Estimated by a model fitted to DFT

A vacancy on the Ge sublattice neighboring an interstitial Cl atom in alpha-quartz GeO2 was studied in ML-predicted HSE06 hybrid DFT (remark: shallow levels aren't counted), where its transition level above valence band (-2/-3) equals 4.43 eV. Within surrogate HSE06 hybrid DFT, Sr on Al's site next to interstitial Li in θ-Al2O3 (C2/m) (remark: shallow levels aren't counted) is found to have a transition level above valence band (+1/0) of 0.75 eV. Within estimated HSE06 hybrid DFT, a Be-on-La substitution neighboring a Zn-on-La substitution in hexagonal La2O3 (remark: shallow levels aren't counted) is found to have a transition level above valence band (0/-2) of 1.33 eV. Within estimated HSE06 hybrid DFT, a Ni-on-Ti substitution neighboring a S-on-O substitution in anatase (TiO2) (remark: shallow levels aren't counted) is found to have a transition level above valence band (+2/0) of 2.32 eV. An As-on-N substitution neighboring a vacancy on the N sublattice in AlN was studied in ML-estimated HSE06 hybrid DFT (remark: shallow levels aren't counted), where its transition level above valence band (+2/+1) equals 1.09 eV. Within estimated HSE06 hybrid DFT, a Na-on-Be substitution neighboring a Sb-on-Be substitution in wurtzite BeO (remark: shallow levels aren't counted) is found to have a transition level above valence band (-2/-4) of 9.36 eV. Within ML-HSE06 hybrid DFT, an interstitial H atom neighboring an interstitial K atom in monoclinic HfO2 (P21/c) (remark: shallow levels aren't counted) is found to have a transition level above valence band (+2/0) of 3.74 eV. As on C's site next to interstitial Fe in 3C-SiC (F-43m) was studied in ML-predicted HSE06 hybrid DFT (remark: shallow levels aren't counted), where its transition level above valence band (+2/+1) equals 1.38 eV.